Estimates from a network trained on simulations for possibly hypothetical materials.

Calculations on the (215) surface of ZrTa2Ni2 in I4/mmm with ML-r²SCAN yield a work function Φ of 3.98 eV.
Calculations on the (110) surface of Rh2AgSn in Fm-3m with ML-r²SCAN yield a work function Φ of 4.67 eV.